Machine-learning estimates for materials that may not exist (not first-principles results):

Task: estimate the ML-DFT-r2SCAN result for Mg8GeO6 [R-3].
Answer: mean electron effective mass 0.41 m_e